Machine-learning estimates, not calculations

Formula & Symmetry & Case & Method & Hopping barrier for long-range diffusion [eV] \\
\hline
HfO2 & Pca21 & Co(i) [+2], polar orthorhombic & ML-predicted HSE06 & 2.75 \\